## tetragonal vanadium rhenium oxide V3Re3O16 (space group #121)
ML-r2SCAN results
modulus of rigidity (G): 38.5 GPa

## triclinic Ca3YB27N4 (space group #2), neutral N-site vacancy (V_N), N-rich
ML-r2SCAN results
E_f: 4.90 eV

## CaSrCu2F8 (space group P4/mcc)
ML-r²SCAN+U results
bulk modulus: 74 GPa

## cubic intermetallic BaCaMgZn (space group #216), (1 1 0) facet
ML-r2SCAN results
WF: 2.71 eV

## ZnSc3InGa4TiO15 (space group C2)
ML-r²SCAN+rVV10 results
remark: without LO-TO splitting
maximum zone-center phonon frequency (no LO-TO splitting): 743 cm-1

## perovskite calcium stannate
ML-r²SCAN, averaged at 300 K, over all directions results
direction-averaged hole mass: 3.08 m_0

## CoAl(110)/molybdenum disilicide-structured WSi2(110)
ML-r²SCAN+rVV10 results
remark: this method failed a lab check
W_sep: 4.06 J m⁻²

## orthorhombic magnesium aluminum iridium sulfide MgAlIrS4 (space group #74), S-site vacancy (V_S), in the growth that favours it most
ML-r²SCAN with HSE06 band edges results
remark: further charges may be stable
defect formation enthalpy with the Fermi energy at midgap: 2.47 eV

## Rh (space group Fm-3m), dilute Zn solute
ML-r2SCAN results
dissolution energy from the elemental solute: -0.59 eV

## tetragonal intermetallic Mg2Ta10Ti3Tc10 (space group #107), (1 0 5) facet
ML-r2SCAN results
surface energy γ: 2.72 J m⁻²

## orthorhombic scandium tungstate, Pt on the Sc site (Pt_Sc)
ML-HSE06 results
remark: further charges may be stable
(+1/0) level relative to the valence band maximum: 2.12 eV

## orthorhombic Al2TiO5(010) with a cubic ZrO2(111) overlayer
ML-r²SCAN+rVV10 with HSE06 band edges results
E_v(ZrO2) - E_v(Al2TiO5): 0.43 eV

## Ag(001) on LiGaO2(100) (β-NaFeO2 structure)
ML-r²SCAN+rVV10 with HSE06 band edges results
E_c − E_F at the interface: 2.03 eV

## cubic intermetallic Ta5Y3 (space group #204), Ta vacancy migration, path: the easiest
ML-r²SCAN on a learned potential's paths results
activation barrier for hopping: 1.20 eV

## Li2CuSnO4 (space group Pmn21)
ML-r2SCAN results
static dielectric constant κ: 8.4

## beta-tungsten, ruthenium dissolved at low concentration
ML-r2SCAN results
dissolution energy from the elemental solute: 0.11 eV

## orthorhombic Cs2BiO(ClO3) (space group #29)
ML-r2SCAN results
estimated energy gap: 2.53 eV

## tetragonal zinc aluminum selenide (space group #111)
ML-r2SCAN results
κ_L (avg., isotopically pure, 300 K, r2SCAN-BTE): 11.4 W m-1 K-1

## Be4Te3Se (space group P-4m2), Ag on Be's site
ML-HSE06 results
remark: further charges may be stable
(0/-1) level relative to the valence band maximum: 0.35 eV

## KTaO3/SrGeO3 on SrTiO3(001)
an ML model of a dielectric-dependent hybrid + SOC results
remark: this method failed a lab check
E_v(KTaO3) - E_v(SrGeO3): -0.44 eV

## triclinic rubidium calcium oxide Rb2CaO2 (space group #2), (0 1 1) facet
ML-r²SCAN+rVV10 results
surface energy γ: 0.43 J m⁻²

## cubic copper (space group #217), strontium dissolved at low concentration
ML-r2SCAN results
dissolution energy from the elemental solute: 2.62 eV

## Au5Sn on β-Ga2O3(001)
ML-r2SCAN results
interface energy per unit area: 1.01 J m⁻²

## NbO(VO4) (space group Pnma), (100) surface
ML-r2SCAN results
E_vac − E_VBM: 8.58 eV

## t-ZrO2(100) with a rhombohedral RbIO3(11-20) overlayer, lattice match 2
ML-r²SCAN+rVV10 with HSE06 band edges results
E_v(RbIO3) - E_v(ZrO2): 0.19 eV

## hexagonal LiBaSrBiSe (space group #186), neutral Li-site vacancy (V_Li), Li-rich
ML-r2SCAN results
E_f: 1.68 eV

## amorphous Sb40Si31Zn29 oxide
ML-r2SCAN results
remark: a learned potential made the glass
zero-frequency dielectric constant: 10.3

## monoclinic magnesium manganese tungsten oxide Mg2MnWO6 (space group #14), (0 1 0) facet, from the bulk band edges
ML-HSE06 results
E_vac − E_VBM: 6.41 eV

## cubic SrCl2(111) with an orthorhombic SrZnO2(001) overlayer
ML-r²SCAN+rVV10 results
remark: this method failed a lab check
W_sep: 0.86 J m⁻²

## Ag(001)/scheelite-structured CaMoO4(112)
ML-r²SCAN+rVV10 results
remark: this method failed a lab check
W_sep: 0.58 J m⁻²

## triclinic intermetallic ScAl8Pt4 (space group #2)
ML-r2SCAN results
estimated energy gap: 0.00 eV

## hexagonal strontium calcium zinc arsenide SrCaZnAs2 (space group #194)
ML-r2SCAN results
electron effective mass: 0.32 m_0